Si2MoPd9 (P4/mmm)
functional: ML-DFT-r2SCAN
absorption of a small sphere in water (700 to 1350 nm): 3.16 μm²/μm³

Ca3Hf5Al3Ga3Si3Ge4 (P1)
functional: ML-DFT-r2SCAN
absorption of a small sphere in water (700 to 1350 nm): 4.88 μm²/μm³

ZrPd6Cu (P4/mmm)
functional: ML-DFT-r2SCAN
absorption of a small sphere in water (700 to 1350 nm): 5.59 μm²/μm³

Ac2LaScCu8 (C2/m)
functional: ML-DFT-r2SCAN
absorption of a small sphere in water (700 to 1350 nm): 4.32 μm²/μm³

Ca3InAlGe2 (Imm2)
functional: ML-DFT-r2SCAN
absorption of a small sphere in water (700 to 1350 nm): 4.70 μm²/μm³

Ti2Pt2Zn (P4/mbm)
functional: ML-DFT-r2SCAN
absorption of a small sphere in water (700 to 1350 nm): 4.22 μm²/μm³

Pt5Zn2Sc (P-1)
functional: ML-DFT-r2SCAN
absorption of a small sphere in water (700 to 1350 nm): 4.35 μm²/μm³

Pd4Pt5Cu2 (C2/m)
functional: ML-DFT-r2SCAN
absorption of a small sphere in water (700 to 1350 nm): 2.43 μm²/μm³

MnNi6Pd (P2/m)
functional: ML-DFT-r2SCAN
absorption of a small sphere in water (700 to 1350 nm): 4.05 μm²/μm³

Ba3Au13B2 (P6/mmm)
functional: ML-DFT-r2SCAN
absorption of a small sphere in water (700 to 1350 nm): 5.79 μm²/μm³

Cu5Mg2Al2 (P-1)
functional: ML-DFT-r2SCAN
absorption of a small sphere in water (700 to 1350 nm): 4.02 μm²/μm³

TlV10Ni6S12 (P4/nmm)
functional: ML-DFT-r2SCAN
absorption of a small sphere in water (700 to 1350 nm): 5.07 μm²/μm³